Estimated by a model fitted to DFT

## BeO [P63mc], interstitial platinum diffusion, wurtzite, charge +2
surrogate r2SCAN results
kinetic barrier to long-range diffusion: 1.68 eV

## SiC [F-43m], F_Si with a neighbouring V_Si [-1], 3C
estimated r2SCAN results
kinetic barrier to long-range diffusion: 5.19 eV